Estimates for ideal, clean interfaces

hexagonal VP(10-10)/hexagonal TaB2(0001) / surrogate r2SCAN+rVV10 / work of separation 3.88 J/m²
Ce(111) coating on C49-type HfSi2(111) / surrogate r2SCAN+rVV10 (remark: this method has passed no lab check, and failed one on pairs that react) / work of separation 3.06 J/m²
cubic PdCu3(100)/orthorhombic HfSi(110) / surrogate r2SCAN+rVV10 / work of separation 3.36 J/m²
β-BeO2H2(001)/zinc-blende ZnTe(110) / surrogate r2SCAN+rVV10 / work of separation 0.44 J/m²
rhombohedral Ti2O3(11-20)/monoclinic Pt3Si(11-1) / surrogate r2SCAN+rVV10 / work of separation 2.59 J/m²
P4/mmm MnPd(001) on P63/mmc Ti(10-10) / surrogate r2SCAN+rVV10 / work of separation 4.35 J/m²
Ir(111) coating on rhombohedral trifluoride-type AlF3(01−12) / surrogate r2SCAN+rVV10 (remark: this method failed a lab check: a work of adhesion's change between two substrates) / work of separation 0.35 J/m²
fcc Cu(110)/trigonal SiO2(10-11) / surrogate r2SCAN+rVV10 (remark: this method failed a lab check: work of separation) / work of separation 1.93 J/m²
cubic NbO(100)/bcc Cs(100) / surrogate r2SCAN+rVV10 / work of separation 1.29 J/m²
P4/mmm TiAl(101) on Fm-3m Pt(111) / surrogate r2SCAN+rVV10 / work of separation 5.94 J/m²
Cmcm YGe(001) on Fm-3m Ir(100) / surrogate r2SCAN+rVV10 / work of separation 4.09 J/m²
tetragonal CrO2(101)/monoclinic NbAs2(001) / surrogate r2SCAN+rVV10 / work of separation 2.67 J/m²
Ir(111) coating on C-terminated antiperovskite-type Ti3AlC(001) / surrogate r2SCAN+rVV10 (remark: this method has passed no lab check, and failed one on pairs that react) / work of separation 4.6 J/m²
La(001) coating on rhenium diboride-type ReB2(11−20) / surrogate r2SCAN+rVV10 (remark: this method has passed no lab check, and failed one on pairs that react) / work of separation 3.5 J/m²
hexagonal PtSn(10-11)/cubic Ir(100) / surrogate r2SCAN+rVV10 / work of separation 3.73 J/m²
rock-salt NdTe(100)/aragonite-type LaBO3(101) / surrogate r2SCAN+rVV10 (remark: this method failed a lab check: work of separation) / work of separation 0.73 J/m²
hexagonal Cr2AlC(10-10)/zinc-blende BeTe(110) / surrogate r2SCAN+rVV10 (remark: this method failed a lab check: work of separation) / work of separation 0.67 J/m²
MoSi2-type TaNi2(001)/orthorhombic Ca3VN3(001) / surrogate r2SCAN+rVV10 (remark: this method failed a lab check: work of separation) / work of separation 2.69 J/m²
tetragonal SnO2(100)/tetragonal CaO2(001) / surrogate r2SCAN+rVV10 / work of separation 0.77 J/m²
trigonal Ag2F(01-11)/trigonal SnS2(0001) / surrogate r2SCAN+rVV10 (remark: this method failed a lab check: work of separation) / work of separation 0.75 J/m²
tetragonal W5Si3(110)/cubic FeRh(110) / surrogate r2SCAN+rVV10 / work of separation 4.28 J/m²
P63/mmc C(0001) on Pnma IrSi(011) / surrogate r2SCAN+rVV10 / work of separation 0.4 J/m²
fcc Au(100)/cubic ZrOS(100) / surrogate r2SCAN+rVV10 (remark: this method failed a lab check: work of separation) / work of separation 1.45 J/m²
tetragonal TaO2(110)/hexagonal Hf(0001) / surrogate r2SCAN+rVV10 / work of separation 3.63 J/m²